Q: What does ML-r2SCAN+rVV10 give for C16H15IN2 (space group No. 2)?
A: The effective mass of holes is 7.7 m0.

Q: What does ML-DFT (r2SCAN) give for Y6IrBi2 intermetallic (space group No. 189)?
A: The modulus of elasticity in shear is 32.7 GPa.

Q: What does ML-DFT (r2SCAN) give for a (113)-oriented surface of Tl4Co12Cu3Ag21 intermetallic (space group No. 123)?
A: The work function Φ is 4.34 eV.

Task: estimate the ML-DFT (r2SCAN) result for N in Pd at 550 K.
Answer: ΔG_seg (bulk → GB) -0.38 eV